# Neural-network predictions for possibly hypothetical materials (not calculations)

* C₁₆H₁₄CaO₈ in C2/c, monoclinic: ML-HSE06 predicted band gap 4.05 eV
* bilayer InTeI: ML-r²SCAN+rVV10 (remark: this method failed a lab check) ideal work of separation 0.197 J m⁻²
* CsScO₂ in R3̄m, rhombohedral: ML-r²SCAN+rVV10 modulus of elasticity in shear 58 GPa
* NiAg₂Sn₄Bi₆As₃ in C2, monoclinic: ML-r²SCAN+rVV10 predicted band gap 0.00 eV
* CsRb2Pb2F7 in C2/m: ML-r²SCAN+U enthalpy of formation -2.74 eV atom⁻¹
* P63/mmc V2GaC(0001) on F-43m CdSe(110): ML-r²SCAN+rVV10 (remark: this method failed a lab check) work of separation W_sep 2.44 J m⁻²
* amorphous Si₀.₄₉B₀.₂₆Ca₀.₂₅O₁.₆₂: ML-r²SCAN+rVV10 (remark: a learned potential made the glass) dens. 2.46 g/cm³
* amorphous H₃₂Sr₆₈ (mass density 1.836 g cm⁻³): ML-r²SCAN+rVV10 (remark: a learned potential made the glass) formation energy per atom -0.32 eV atom⁻¹